a-Al₀.₇₁Ta₀.₂₉O₁.₇₉ / ML-r2SCAN (remark: a learned potential made the glass) / ε(0) 11.2
Ru₂TiGeN₄ (#36), (130)-oriented surface, from the bulk band edges / ML-r2SCAN / ionisation energy 4.36 eV